Machine-learning estimates, not calculations

wurtzite ZnO, nearest-neighbour pair of the Be interstitial and Cl at a site normally held by O | ML-estimated HSE06 | binding energy in the neutral charge state: -0.64 eV
BeO [P63mc], diffusing Ta interstitials, q = +1, wurtzite | surrogate r2SCAN | migration enthalpy: 1.76 eV
monoclinic HfO2 [P21/c], interstitial beryllium beside an Y_Hf substitution | surrogate HSE06 | binding energy in the neutral charge state: 3.81 eV
4H-SiC [P63mc, #186], vanadium substitutional on Si adjacent to a Be substitutional on C | surrogate HSE06 hybrid DFT | complex binding energy for Fermi energy at mid-gap (> 0 is attractive): 1.59 eV
bulk 2H-WSe2, P_Se-Te_Se complex | ML-HSE06 (remark: shallow levels aren't counted) | energy of the 0/-1 transition above the valence band top: 0.17 eV
c-BN, fluorine interstitial paired with an extra, interstitial iron atom | ML-predicted HSE06 | binding energy (positive if they attract) (F_i(-1) + Fe_i(+1) → F_i–Fe_i(0)): 1.54 eV
rhombohedral LaAlO3 [R-3c], Cd in place of one Al atom paired with a V_Al vacancy | ML-estimated HSE06 (remark: shallow levels aren't counted) | +1/0 level below the conduction band minimum: 4.48 eV
SnO [P4/nmm], migration of interstitial N, tetragonal, charge 0 | estimated HSE06 | kinetic barrier to long-range diffusion: 1.41 eV